Surrogate-model predictions for known or invented materials.

We ran ML-HSE06 with spin–orbit coupling on the Ga0.625In0.375As/CdSe0.5625S0.4375 heterojunction (substrate: InP(001)) (remark: this method failed a lab check) and found that its conduction band discontinuity ΔEc (positive if higher in the second layer) is 0.0 eV. When InAs/In0.0625Ga0.9375Sb on InP(001) is calculated with ML-HSE06 with spin–orbit coupling (remark: this method failed a lab check), the conduction band discontinuity ΔEc (positive if higher in the second layer) is 1.0 eV. When the MgTe/Cd0.3125Hg0.6875Te heterojunction (substrate: Hg0.4375Mg0.5625Te(110)) is calculated with ML-HSE06 with spin–orbit coupling (remark: this method failed a lab check), the conduction band discontinuity ΔEc (positive if higher in the second layer) is -1.6 eV. We ran ML-HSE06 with spin–orbit coupling on the Cd0.125Zn0.875Te/Ga0.8125In0.1875Sb heterojunction (substrate: ZnTe(001)) (remark: this method failed a lab check) and found that its conduction band discontinuity ΔEc (positive if higher in the second layer) is -0.6 eV. When the GaSb0.1875P0.8125/ZnTe0.0625Se0.9375 heterojunction (substrate: InSb(110)) is calculated with ML-HSE06 with spin–orbit coupling (remark: this method failed a lab check), the conduction band discontinuity ΔEc (positive if higher in the second layer) is 0.3 eV. When In0.3125Al0.25Ga0.4375As/Al0.625Ga0.375As on GaAs(001) is calculated with ML-HSE06 with spin–orbit coupling (remark: this method failed a lab check), the conduction band discontinuity ΔEc (positive if higher in the second layer) is 0.3 eV. We ran ML-HSE06 with spin–orbit coupling on the Ga0.125In0.875P/Hg0.4375Cd0.4375Mg0.125S0.6875Se0.125Te0.1875 heterojunction (substrate: InP(110)) (remark: this method failed a lab check) and found that its conduction band discontinuity ΔEc (positive if higher in the second layer) is -0.5 eV. When the AlP0.1875As0.8125/Al0.75Ga0.25As0.8125P0.1875 heterojunction (substrate: GaAs(001)) is calculated with ML-HSE06 with spin–orbit coupling (remark: this method failed a lab check), the conduction band discontinuity ΔEc (positive if higher in the second layer) is 0.1 eV. We ran ML-HSE06 with spin–orbit coupling on the Al0.6875Ga0.3125As0.875Sb0.125/Ga0.375Al0.625As heterojunction (substrate: GaP(001)) (remark: this method failed a lab check) and found that its conduction band discontinuity ΔEc (positive if higher in the second layer) is 0.1 eV. When In0.3125Ga0.6875As/InP on In0.25Ga0.75As(001) is calculated with ML-HSE06 with spin–orbit coupling (remark: this method failed a lab check), the conduction band discontinuity ΔEc (positive if higher in the second layer) is 0.2 eV. We ran ML-HSE06 with spin–orbit coupling on the Ga0.125In0.875As/Ga0.8125In0.1875Sb heterojunction (substrate: InP(110)) (remark: this method failed a lab check) and found that its conduction band discontinuity ΔEc (positive if higher in the second layer) is 0.7 eV. When the Sn0.03125Ge0.96875/GaSb0.0625As0.9375 heterojunction (substrate: Si0.25Ge0.75(001)) is calculated with ML-HSE06 with spin–orbit coupling (remark: this method failed a lab check), the conduction band discontinuity ΔEc (positive if higher in the second layer) is 0.0 eV.